Machine-learning estimates, not calculations

Cr₃C₂(001) (Pnma)/Co₂Al₉(001) (P2₁/c) stack; surrogate r²SCAN+rVV10; work per unit area to separate the interface into two free surfaces: 3.9 J/m2
P63/mmc NiSb(10-11) on Fm-3m ThP(100); surrogate r²SCAN+rVV10; work per unit area to separate the interface into two free surfaces: 2.2 J/m2
Ni₂In₃(011̄1) (P3̄m1)/CuGaO₂(011̄2) (R3̄m) stack; surrogate r²SCAN+rVV10 (remark: this method failed a lab check: work of separation); work per unit area to separate the interface into two free surfaces: 0.9 J/m2
I-43d Y2C3(100) on Fm-3m NdSe(100); surrogate r²SCAN+rVV10; work per unit area to separate the interface into two free surfaces: 1.3 J/m2
NiSb(101̄1) (P6₃/mmc)/TiSi₂(001) (Cmcm) stack; surrogate r²SCAN+rVV10; work per unit area to separate the interface into two free surfaces: 2.9 J/m2
I4/m Ti5Te4(110) on P42/nmc HfO2(001); surrogate r²SCAN+rVV10 (remark: this method failed a lab check: work of separation); work per unit area to separate the interface into two free surfaces: 1 J/m2
Cu(111) (Fm3̄m)/MnPt(001) (P4/mmm) stack; surrogate r²SCAN+rVV10; work per unit area to separate the interface into two free surfaces: 3.4 J/m2
WC(101̄0) (P6̄m2)/Mg₂Ge(110) (Fm3̄m) stack; surrogate r²SCAN+rVV10 (remark: this method failed a lab check: work of separation); work per unit area to separate the interface into two free surfaces: 2.2 J/m2
Fm-3m Pb(100) on Cmm2 V2MoO8(010); surrogate r²SCAN+rVV10 (remark: this method failed a lab check: work of separation); work per unit area to separate the interface into two free surfaces: 1 J/m2
Pt(100) (Fm3̄m)/MgSiAs₂(110) (I4̄2d) stack; surrogate r²SCAN+rVV10 (remark: this method failed a lab check: work of separation); work per unit area to separate the interface into two free surfaces: 3.5 J/m2
B-terminated MgB₂(0001) with an Y(0001) overlayer; surrogate r²SCAN+rVV10 (remark: this method has passed no lab check, and failed one on pairs that react); reversible work per unit area to separate the interface into two free surfaces: 5 J/m2
Fm-3m NdSb(100) on Fm-3m BaO(100); surrogate r²SCAN+rVV10 (remark: this method failed a lab check: work of separation); work per unit area to separate the interface into two free surfaces: 0.6 J/m2
HfH₂(101) (I4/mmm)/Os(0001) (P6₃/mmc) stack; surrogate r²SCAN+rVV10; work per unit area to separate the interface into two free surfaces: 3.9 J/m2
MgTiO₃(0001) with a V(110) overlayer; surrogate r²SCAN+rVV10 (remark: this method failed a lab check: a work of adhesion's change between two substrates); reversible work per unit area to separate the interface into two free surfaces: 2.1 J/m2
P63/mmc Hf(10-11) on Fm-3m Al(111); surrogate r²SCAN+rVV10; work per unit area to separate the interface into two free surfaces: 3.1 J/m2
LiPb(011̄2) (R3̄m)/YPt₂(110) (Fd3̄m) stack; surrogate r²SCAN+rVV10; work per unit area to separate the interface into two free surfaces: 2 J/m2
PrCd(110) (Pm3̄m)/MoC(112̄0) (P6̄m2) stack; surrogate r²SCAN+rVV10; work per unit area to separate the interface into two free surfaces: 2.9 J/m2
YH₂(111) (Fm3̄m)/MgO₂H₂(0001) (P3̄m1) stack; surrogate r²SCAN+rVV10 (remark: this method failed a lab check: work of separation); work per unit area to separate the interface into two free surfaces: 0.4 J/m2
F-43m ScNiSb(110) on I-42d CuInSe2(101); surrogate r²SCAN+rVV10; work per unit area to separate the interface into two free surfaces: 1.3 J/m2
Ti₈C₅(0001) (R3̄m)/W(100) (Im3̄m) stack; surrogate r²SCAN+rVV10; work per unit area to separate the interface into two free surfaces: 5.4 J/m2
GaPO₄(011̄2) with a Nb(110) overlayer; surrogate r²SCAN+rVV10 (remark: this method failed a lab check: a work of adhesion's change between two substrates); reversible work per unit area to separate the interface into two free surfaces: 2.3 J/m2
Pm-3m BaMoO3(100) on Fm-3m AgBr(100); surrogate r²SCAN+rVV10 (remark: this method failed a lab check: work of separation); work per unit area to separate the interface into two free surfaces: 1.1 J/m2
PtCoO₂(011̄2) with a Cr(110) overlayer; surrogate r²SCAN+rVV10 (remark: this method has passed no lab check, and failed one on pairs that react); reversible work per unit area to separate the interface into two free surfaces: 3.7 J/m2
P63/mmc Nb2GaC(0001) on P6/mmm YGa2(10-11); surrogate r²SCAN+rVV10; work per unit area to separate the interface into two free surfaces: 3.5 J/m2